{"compound": "Ca2Zn3Zr4Sn", "space_group": "P-4m2", "method": "ML-r2SCAN", "lowest plasmon frequency [eV]": 13.6}
{"compound": "Mg4GeZn3", "space_group": "Pmm2", "method": "ML-r2SCAN", "lowest plasmon frequency [eV]": 12.8}
{"compound": "La2Ag3ZnGa4", "space_group": "P-4m2", "method": "ML-r2SCAN", "lowest plasmon frequency [eV]": 12.4}
{"compound": "Mg2Zn5PdC2", "space_group": "P4/mbm", "method": "ML-r2SCAN", "lowest plasmon frequency [eV]": 13.5}
{"compound": "IrZn", "space_group": "P-6m2", "method": "ML-r2SCAN", "lowest plasmon frequency [eV]": 16.5}
{"compound": "FeAl2Au6", "space_group": "R-3m", "method": "ML-r2SCAN", "lowest plasmon frequency [eV]": 12.6}
{"compound": "Pt3HgCd2", "space_group": "Cmcm", "method": "ML-r2SCAN", "lowest plasmon frequency [eV]": 14.2}
{"compound": "TaGe4Al3", "space_group": "R-3m", "method": "ML-r2SCAN", "lowest plasmon frequency [eV]": 17.6}
{"compound": "MgGaCuRh", "space_group": "F-43m", "method": "ML-r2SCAN", "lowest plasmon frequency [eV]": 15.1}
{"compound": "Hf3Au2Ge4", "space_group": "C2/m", "method": "ML-r2SCAN", "lowest plasmon frequency [eV]": 17.0}
{"compound": "YbFe4Ni8", "space_group": "I4/mmm", "method": "ML-r2SCAN", "lowest plasmon frequency [eV]": 10.9}
{"compound": "AuZn2Ga8", "space_group": "C2/m", "method": "ML-r2SCAN", "lowest plasmon frequency [eV]": 13.4}
{"compound": "ScNb2Ga4", "space_group": "I4/mmm", "method": "ML-r2SCAN", "lowest plasmon frequency [eV]": 16.5}
{"compound": "YRu4B4", "space_group": "P42/n", "method": "ML-r2SCAN", "lowest plasmon frequency [eV]": 20.8}
{"compound": "Ba5Sr4NiIr3Au", "space_group": "I-4c2", "method": "ML-r2SCAN", "lowest plasmon frequency [eV]": 7.4}
{"compound": "La2Zn3Sb", "space_group": "P63/mmc", "method": "ML-r2SCAN", "lowest plasmon frequency [eV]": 12.7}
{"compound": "Ca2CdAg3Bi4", "space_group": "P-4m2", "method": "ML-r²SCAN+rVV10", "lowest plasmon frequency [eV]": 11.4}
{"compound": "Ca2Au3Zn4Fe", "space_group": "P42/m", "method": "ML-r2SCAN", "lowest plasmon frequency [eV]": 11.0}
{"compound": "Ca2Rh3Al9", "space_group": "Cmcm", "method": "ML-r2SCAN", "lowest plasmon frequency [eV]": 16.2}
{"compound": "Li10Zn3Cu", "space_group": "Pca21", "method": "ML-r2SCAN", "lowest plasmon frequency [eV]": 8.6}
{"compound": "CoIr3Zn2", "space_group": "Cmmm", "method": "ML-r2SCAN", "lowest plasmon frequency [eV]": 21.2}
{"compound": "WRe2Rh3", "space_group": "P2/c", "method": "ML-r2SCAN", "lowest plasmon frequency [eV]": 11.8}
{"compound": "Nb3Ir", "space_group": "R-3m", "method": "ML-r2SCAN", "lowest plasmon frequency [eV]": 14.2}
{"compound": "TaTi14SiBi2As", "space_group": "P-3m1", "method": "ML-r2SCAN", "lowest plasmon frequency [eV]": 17.9}